Estimated by a model fitted to DFT

| formula | symmetry | case | theory | result |
|---|---|---|---|---|
| corundum (alumina) | - | Be–Be defect pair (Be_Al–Be_i) | surrogate HSE06 | pair binding energy (isolated defects minus complex) for neutral defects 5.19 eV |
| zincblende cadmium telluride | F-43m | La–Ta defect pair (La_Cd–Ta_Cd) | ML-predicted HSE06 | pair binding energy (isolated defects minus complex) for neutral defects -0.16 eV |
| 4H-silicon carbide | P63mc | C-site Mg complexed with Si-site vanadium | ML-predicted HSE06 | pair binding energy (isolated defects minus complex) for Mg_C^1- + vanadium_Si^0 ⇌ (Mg_C–vanadium_Si)^1- 1.73 eV |
| zinc-blende GaAs | F-43m | La on Ga's site next to Nb on Ga's site | estimated HSE06 | pair binding energy (isolated defects minus complex) for Fermi level at the conduction band minimum 0.13 eV |
| MgO | Fm-3m | Te on O's site next to interstitial Ni | ML-estimated HSE06 | pair binding energy (isolated defects minus complex) for Te_O^0 + Ni_i^1+ ⇌ (Te_O–Ni_i)^1+ 0.47 eV |
| beta-gallium oxide | - | Re–Ga defect pair (Re_Ga–Ga_i) | ML-predicted HSE06 | pair binding energy (isolated defects minus complex) for Re_Ga^0 + Ga_i^1+ + 2 e⁻ ⇌ (Re_Ga–Ga_i)^1- 1.26 eV |
| monoclinic zirconia | P21/c | Be–Si defect pair (Be_Zr–Si_Zr) | estimated HSE06 | pair binding energy (isolated defects minus complex) for neutral defects 1.12 eV |
| wurtzite GaN | P63mc | Cl on N's site next to Ta on Ga's site | estimated HSE06 | pair binding energy (isolated defects minus complex) for Cl_N^0 + Ta_Ga^0 ⇌ (Cl_N–Ta_Ga)^0 0.67 eV |